Estimates, from a fitted model

Columns: ML-estimated static dielectric constant; ML-estimated coefficient of thermal conductivity [W/(m K)]
LiZnVO1.2S2.8, 7.8 2.06
BiPrTb2O6, 28 1.18
VRbSeO6, 10 1.66
SmGaO3 (Pnma), 20 6.0
NiLa2SnO6, 20 3.03
Cl4Cs2O11, 5.6 1.15
EuTaSnO6, 21 4.88
Zr4Ce2Cs2S13, 22 1.03
Mg0.79Zn0.21Ga2O4, 10 8.9
TaCo2ScO6, 19 3.61
TmBiO3, 33 1.50
Be0.13Mg0.87O (Fm-3m, No. 225), 10 15.1
MgPtO2, 10 88
Cu0.04Ba1.96YNbLa0.016O6.032, 39 2.92
PbMgNd2O6, 20 2.93
PbTi0.29Hf0.71O3, 160 1.36
Bi2Li4IBr9, 17 0.378
CuSmO3, 31 4.18
CuTa3NdSr3O13, 31 1.77
CrErSe3, 17 1.54
Mg0.8Sc0.2O, 11 21.9
ErCrTbO6, 13 3.21
Sr2Cu(ClS)2, 11 1.35